# Properties predicted by machine learning for possibly hypothetical materials (not calculations)

ML-PBEsol run on Ag₂₃Zn₁₄CaBa₇ [Fmm2] finished: intrinsic resistivity at 300 K = 45.8 micro-ohm cm
ML-r2SCAN run on Co₂Be₄Na₆K₃C₆ [P3m1] finished: intrinsic resistivity at 300 K = 14.3 micro-ohm cm
ML-r2SCAN run on BiCd₃P₄ [P4̄3m] finished: intrinsic resistivity at 300 K = 58 micro-ohm cm
ML-PBEsol run on InNb₂Hf [P4/mmm] finished: intrinsic resistivity at 300 K = 35.5 micro-ohm cm
ML-r2SCAN run on SiAlGe [Cmcm] finished: intrinsic resistivity at 300 K = 23.3 micro-ohm cm
ML-r2SCAN run on AgCu₃Te₆As₂Se₂ [P6₃/mmc] finished: intrinsic resistivity at 300 K = 118 micro-ohm cm
ML-PBEsol run on TaV7Pd9W8 [I4/mmm] finished: intrinsic resistivity at 300 K = 33.2 micro-ohm cm
ML-r2SCAN run on Dy₅CoPr [P4/mmm] finished: intrinsic resistivity at 300 K = 97 micro-ohm cm
ML-r2SCAN run on Ca2Ge2Bi [P4/mbm] finished: intrinsic resistivity at 300 K = 48 micro-ohm cm
ML-PBEsol run on Bi₂SnZn [I4̄2d] finished: intrinsic resistivity at 300 K = 52 micro-ohm cm
ML-r2SCAN run on Al₃Ir [Cmcm] finished: intrinsic resistivity at 300 K = 26.3 micro-ohm cm
ML-r2SCAN run on MnLa₂N₄ [Pnma] finished: intrinsic resistivity at 300 K = 142 micro-ohm cm
ML-PBEsol run on Co₂FeGe₂ [Pmma] finished: intrinsic resistivity at 300 K = 26.7 micro-ohm cm
ML-r2SCAN run on Ga₄Cu₄Nd₃ [Immm] finished: intrinsic resistivity at 300 K = 51 micro-ohm cm
ML-r2SCAN run on Ca3W3N5 [C2/m] finished: intrinsic resistivity at 300 K = 103 micro-ohm cm
ML-PBEsol run on Fe₁₈In₆Ca₂Si₃N₃ [P2₁/m] finished: intrinsic resistivity at 300 K = 104 micro-ohm cm
ML-r2SCAN run on B₆RuW₂ [Fmmm] finished: intrinsic resistivity at 300 K = 13.1 micro-ohm cm
ML-r2SCAN run on Ir₂Ti₁₅N₇ [C2/m] finished: intrinsic resistivity at 300 K = 68 micro-ohm cm
ML-r2SCAN run on ZnMn₃N [Pmmm] finished: intrinsic resistivity at 300 K = 57 micro-ohm cm
ML-PBEsol with spin–orbit coupling run on IrAlZrHfBa₂ [P4/nbm] finished: intrinsic resistivity at 300 K = 77 micro-ohm cm
ML-PBEsol run on Cu₈La₃AsSe₈S₂ [Cmme] finished: intrinsic resistivity at 300 K = 85 micro-ohm cm
ML-r2SCAN run on DyCu2Pt [Fm-3m] finished: intrinsic resistivity at 300 K = 17.9 micro-ohm cm
ML-PBEsol with spin–orbit coupling run on Th3P4-type La₃S₄ finished: intrinsic resistivity at 300 K = 287 micro-ohm cm
ML-PBEsol with spin–orbit coupling run on tin antimonide (SnSb) [P3̄m1] finished: intrinsic resistivity at 300 K = 41.8 micro-ohm cm